Machine-learning estimates, not calculations

{"formula": "Cmcm NiB(111) on P-3m1 Ta2C(10-10)", "xc": "ML-estimated r2SCAN+rVV10", "work of separation [J/m²]": 5.82}
{"formula": "PdCoO₂(0001) [R-3m] grown on La₂Pd₂O₅(110) [P4₂/m]", "xc": "ML-estimated r2SCAN+rVV10", "remark": "this method failed a lab check: work of separation", "work of separation [J/m²]": 2.2}
{"formula": "SmRh(110) [Pm-3m] grown on ScAl₃(110) [Pm-3m]", "xc": "ML-estimated r2SCAN+rVV10", "work of separation [J/m²]": 2.76}
{"formula": "LaB₆(111) [Pm-3m] grown on Co₃O₄(111) [Fd-3m]", "xc": "ML-estimated r2SCAN+rVV10", "remark": "this method failed a lab check: work of separation", "work of separation [J/m²]": 2.48}
{"formula": "I4/mmm K2MgH4(001) on I-42d MgSiAs2(001)", "xc": "ML-estimated r2SCAN+rVV10", "work of separation [J/m²]": 0.77}
{"formula": "CaSnO₃(001) [Pnma] grown on Si₃Ge(112) [P-4m2] [diamond structure (110)]", "xc": "ML-estimated r2SCAN+rVV10", "work of separation [J/m²]": 2.55}
{"formula": "NbPd₃(001) [I4/mmm] grown on SrSi₆N₈(010) [Imm2]", "xc": "ML-estimated r2SCAN+rVV10", "remark": "this method failed a lab check: work of separation", "work of separation [J/m²]": 2.85}
{"formula": "film of Bi(0001) on CaTiO₃(001) (orthorhombic perovskite structure)", "xc": "ML-estimated r2SCAN+rVV10", "remark": "this method failed a lab check: a work of adhesion's change between two substrates", "work of separation [J/m²]": 0.35}
{"formula": "ZrSi(010) [Cmcm] grown on KN₃(001) [I4/mcm]", "xc": "ML-estimated r2SCAN+rVV10", "remark": "this method failed a lab check: work of separation", "work of separation [J/m²]": 0.8}
{"formula": "P63/mmc Os(10-10) on I4/mmm Bi2O2Te(101)", "xc": "ML-estimated r2SCAN+rVV10", "remark": "this method failed a lab check: work of separation", "work of separation [J/m²]": 2.06}
{"formula": "LaOCl(001) [P4/nmm] grown on TlErS₂(0001) [R-3m]", "xc": "ML-estimated r2SCAN+rVV10", "work of separation [J/m²]": 0.18}
{"formula": "Sn(101) [I4₁/amd] grown on Co₂FeGa(100) [Fm-3m]", "xc": "ML-estimated r2SCAN+rVV10", "work of separation [J/m²]": 2.92}